- amorphous (SiO2)0.4(Ta2O5)0.181(GeO2)0.31(Nb2O5)0.11: ML-r2SCAN with HSE06's shift (remark: a learned potential made the glass; this method failed a lab check) predicted Tauc band gap 4.8 eV
- SrGaO(BO3) [#37]: ML-r²SCAN electron effective mass m* 0.5 m₀